Learned estimates of DFT results for known or invented materials

ML-r2SCAN+rVV10 with HSE06 band edges gives the interface between Bi (0001) and pseudobrookite-type Ta₃N₅ (011) an Ec − EF at the interface of 0.05 eV. ML-PBEsol + SOC predicts that PtZnLa [No. 198] has an electron-phonon resistivity at 300 K of 85 μΩ·cm. ML-r2SCAN with HSE06 band edges predicts that the β-Ga₂O₃ (-201)–ScAu interface (remark: this method failed a lab check) has an Ec − EF at the interface of -0.27 eV. ML-DFT (r2SCAN) predicts that K2Si2O5 [Cc] has a predicted band gap of 5.02 eV.